Estimates, from a fitted model

For each compound: ML-estimated band gap [electron volts]; ML-estimated Debye temperature [kelvins]; ML-estimated formation enthalpy [eV/atom]; ML-estimated volume per atom [Å³]; ML-estimated heat conductivity [W m⁻¹ K⁻¹]
Mn0.951Cs0.012K0.0021S: 3.03 293 -1.03 20.6 4.4
Cs2TiSe3: 1.58 141 -1.44 35.8 0.64
Ni0.01Ru0.99S1.95: 1.35 543 -0.70 14.61 18
TiZn2Tl4SeS5: 1.53 170 -0.78 24.7 0.48
Cd2AgTe4Al0.85In0.15: 1.54 167 -0.45 31.6 1.0
Cd0.71Hg0.29Se: 0.95 168 -0.58 28.2 1.5
Fe3CaNb2O9 (Pm-3m): 1.48 495 -2.43 11.21 2.3
WSe1.88S0.12: 1.64 235 -0.65 20.1 23
Ca2.9Sr0.1N2: 1.81 454 -0.92 18.59 3.2
NiO3: 1.17 505 -0.46 9.94 15
AgGa0.6In0.4Te2: 1.15 170 -0.31 30.9 1.2
DyAgO2: 3.51 268 -2.50 16.45 5.6
Rb3Ta2NiO8: 3.20 308 -2.53 15.47 1.7
PrInS3: 1.59 277 -1.56 22.5 1.1
Cs3Ta0.1Nb1.9AsSe11: 1.37 148 -0.83 31.1 0.56
Sb2Te1.9SeS0.1: 0.39 179 -0.16 30.1 0.80
Be2H4IrO6: 2.18 440 -1.59 8.58 3.7
RbSmO0.74S1.26: 3.67 266 -2.47 24.3 1.7
Tl1.6Cs0.4TeBr6: 2.20 112 -0.76 34.6 0.33
Cs2NaSc0.15Y0.85Cl6: 6.54 201 -2.49 30.6 0.79
Ce0.75La0.25VO4 (I41/amd): 1.87 388 -3.18 14.81 3.3
Rb4As(SbSe3)4: 1.42 149 -0.59 31.6 0.53
Cu3NbS3.11Se0.89: 2.41 283 -0.69 20.7 3.0
Gd3NbO7: 3.96 422 -3.59 13.64 1.0